Approximate values from a learned model for materials that may not exist.

BiLiO(SO4) (P1) by ML-DFT (r2SCAN) → hole polaron mass 9.7 m_e
Fe(110) on TaN-ended Ta2N(10−11) (ε-Fe2N structure) by ML-r²SCAN+rVV10 (remark: this method failed a lab check) → contact angle 78 degrees
AlGaSe3 (Cm) by ML-r²SCAN+rVV10 → volume 24.5 Å³/atom
C7H16CdN3O4 (P-1) by ML-r²SCAN+rVV10 shifted to the HSE06 gap → onset of direct absorption at 1 per μm 6.24 eV
Bi12PdO20 (I23) by ML-DFT (r2SCAN) → widest phonon gap 47 cm-1
TlMg2Ga3Te2Se6 (P2/m) by ML-DFT (r2SCAN) → cohesive energy 3.20 eV/atom
Mg3FeAu2 (P-3m1) by ML-DFT (r2SCAN) → elastic constant (C13) 44 GPa
CaLa2SiN (P63/mmc) by ML-DFT (r2SCAN) → highest plasma frequency 3.12 eV
Sr2Pb2NiFeO6 (Pnc2) by ML-hybrid DFT (HSE06) → largest atomic moment 3.74 μB
La4Ni2Al5 (P2/m) by ML-DFT (r2SCAN) → transverse sound speed 2.04 km/s
C5H8Y2O3 (P21) by ML-r²SCAN+rVV10 shifted to the HSE06 gap → predicted onset above band gap 0.133 eV
Mg5Ni8As2P2 (P6_3/mmc) by ML-DFT (r2SCAN) → wavelength (dip in reflectance) 463 nm